# Estimates from a network trained on simulations for real and hypothetical materials

ZnGa2GeAsP3 (Cmc21) / ML-r²SCAN / ε(0) 12
a-SiO2/a-HfO2 heterostructure with a ternary oxide interlayer of 50 cation% Hg and 50 cation% Sc / ML-r²SCAN (remark: a learned potential made the glass; this method failed a lab check; the HfO2 is largely crystalline) / change in threshold voltage -0.60 V